formula & functional & specific interface energy γ$_i$ [J/m2] \\
\hline
Ni$_4$B$_3$/AlP(001) interface & ML-DFT-r2SCAN & 1.25 \\
Pt$_3$Si/O-terminated diamond(110) interface & ML-DFT-r2SCAN & 0.99 \\
Mo3Si on AlSb(110) & ML-DFT-r2SCAN & 1.51 \\
ScAu on BAs(001) & ML-DFT-r2SCAN & 0.12 \\
RhPb2 on Ge(111) & ML-DFT-r2SCAN & 0.33 \\
La3In on GaN(0001) & ML-DFT-r2SCAN & -0.27 \\
Au$_5$Sn/β-Ga$_2$O$_3$($\bar{2}$01) interface & ML-DFT-r2SCAN & 0.82 \\
Cr$_3$Si/AlP(110) interface & ML-DFT-r2SCAN & 2.08 \\
NiSi2 on ZnSe(110) & ML-DFT-r2SCAN & 1.12 \\
V2C on InGaAs2(001) & ML-DFT-r2SCAN & 1.29 \\
W/O-terminated diamond(111) interface & ML-DFT-r2SCAN & -3.36 \\
NbNi$_3$/Si(001) interface, with interfacial In & ML-DFT-r2SCAN & 0.33 \\
NiP$_3$/4H-SiC(0001) interface & ML-DFT-r2SCAN & 1.59 \\
Hf/InAs(001) interface & ML-DFT-r2SCAN & -0.66 \\
Ti$_3$AlC$_2$/CdSe(0001) interface & ML-DFT-r2SCAN & -1.68 \\
NiBi2 on CdZnTe2(110) & ML-DFT-r2SCAN & 0.43 \\
TaRu/ZnSe(110) interface & ML-DFT-r2SCAN & 0.76 \\
PdSn/BP(110) interface & ML-DFT-r2SCAN & 1.80 \\
VP/β-Ga$_2$O$_3$($\bar{2}$01) interface & ML-DFT-r2SCAN & 0.51 \\
MgAu/Si(110) interface & ML-DFT-r2SCAN & 0.94 \\
TaSn$_2$/GaN(10$\bar{1}$0) interface & ML-DFT-r2SCAN & 1.35 \\
VIr3 on InGaAs2(110) & ML-DFT-r2SCAN & 1.19 \\
PdZn/ZnTe(001) interface & ML-DFT-r2SCAN & 1.02 \\
TiSi$_2$/CdZnTe$_2$(001) interface & ML-DFT-r2SCAN & 1.00 \\
ScGe on AlGaAs2(001) & ML-DFT-r2SCAN & -0.20 \\
Au$_2$Ga/Si(110) interface & ML-DFT-r2SCAN & 0.46 \\
TaCo$_2$Ga/Si(111) interface, with interfacial Zr & ML-DFT-r2SCAN & 0.68 \\
AuGa/GaN(000$\bar{1}$) interface & ML-DFT-r2SCAN & 1.23 \\
Na/O-terminated diamond(001) interface & ML-DFT-r2SCAN & -3.38 \\
Ti$_5$Sn$_3$/c-BN(001) interface & ML-DFT-r2SCAN & 2.65 \\
Y/AlP(110) interface & ML-DFT-r2SCAN & -2.06 \\
PdCoO2 on CdS(0001) & ML-DFT-r2SCAN & -1.06 \\